We used a machine-learned model to estimate what the named method would give for every value below; these are not calculations or measurements. Some random noise has been added.

Note that the ML-HSE06 pairing energy (isolated neutral defects minus neutral pair, positive if bound) for As substituting for Si with one Ta atom in place of a host Si atom as its nearest neighbour in SiGe, ordered as zinc blende (the real alloy is random) is 0.7 eV.
The short answer is that the ML-HSE06 binding energy of the added interstitial for the Ag interstitial bound to the Bi2V cluster in Ge (remark: all defects neutral) is 2.6 eV.
The ML-HSE06 value of the neutral-pair binding energy (positive when the pair is more stable than its separate neutral parts) for Se occupying one Si site immediately neighbouring Cr occupying one Ge site in SiGe, ordered as zinc blende (the real alloy is random) is 2.3 eV.
The value we adopt for the ML-HSE06 interstitial trapping energy (energy before capture minus energy after, neutral charge states throughout) of Ge containing the Co interstitial attached to a monovacancy with two Zn substituted in its first shell is 2.26 eV.
The ML-HSE06 number for the cumulative binding energy of the Sb2V cluster in germanium (remark: all defects neutral) is about 3.3 eV.
Density functional theory with ML-HSE06 puts the pair binding energy for one Ag atom in place of a host Ge atom next to one Cr atom in an interstitial position in SiGe (F-43m) (remark: all defects neutral) at about 1.8 eV.
Within ML-HSE06, the neutral-pair binding energy (positive when the pair is more stable than its separate neutral parts) for C at a site normally held by Si paired with Be occupying one Si site at nearest-neighbour distance in SiGe (F-43m) comes to 0.06 eV.
The ML-HSE06 pairing energy (isolated neutral defects minus neutral pair, positive if bound) for Ni on the Ge sublattice as a nearest neighbour of a single Sc atom replacing Ge in SiGe (F-43m) is about 0.9 eV.
We consider an interstitial Pt atom attached to a cluster of two Se substituted next to a vacancy in germanium, for which the ML-HSE06 attachment energy (one extra neutral interstitial joining a neutral cluster, positive if bound) is 2.7 eV.
The defect-pair binding energy (all species neutral, positive for attraction) that ML-HSE06 assigns to substitutional Au on the Ge site in the first coordination shell of interstitial Zr in SiGe, ordered as zinc blende (the real alloy is random) is 1.9 eV.
